Formula	Method	Remark	Result
Si22.1Ta10.4O62.1N5.4 glass	ML-DFT-r2SCAN	a learned potential made the glass	predicted gap with tail states 3.13 eV
S-As-Si glass (26 at.% As and 7 at.% Si, balance S)	ML-DFT-HSE06	a learned potential made the glass	predicted gap without tail states 2.95 eV
amorphous As93Ta7 oxide	ML-DFT-HSE06	a learned potential made the glass	predicted gap with tail states 4.37 eV
Se-As-S glass (40 at.% As and 18 at.% S, balance Se)	ML-r²SCAN+D3	a learned potential made the glass	predicted gap without tail states 1.77 eV
S-As-Te glass (28 at.% As and 12 at.% Te, balance S)	ML-r²SCAN+D3	a learned potential made the glass	predicted gap without tail states 1.69 eV
As-Se-Ge-Te glass (35 at.% Se, 23 at.% Ge and 4 at.% Te, balance As)	ML-DFT-HSE06	a learned potential made the glass	predicted gap without tail states 1.79 eV
Al-Y-Ta-O glass (cation ratio Al:Y:Ta = 77:14:9)	ML-DFT-HSE06	a learned potential made the glass	predicted gap with tail states 5.24 eV
Si19.5Ta10.3Al7O39.2N24 glass	ML-DFT-HSE06	a learned potential made the glass	predicted gap with tail states 3.44 eV
Si21Al17.2O49.4N12.3 glass	ML-DFT-HSE06	a learned potential made the glass	predicted gap with tail states 4.69 eV
amorphous Ge18Ga15S38Se29	ML-DFT-HSE06	a learned potential made the glass	predicted gap without tail states 2.48 eV
Si18.9Al11.1Ta7O44.7N18.3 glass	ML-DFT-r2SCAN	a learned potential made the glass	predicted gap with tail states 2.72 eV
amorphous Ge36In8Se56	ML-r²SCAN+D3	a learned potential made the glass	predicted gap without tail states 1.58 eV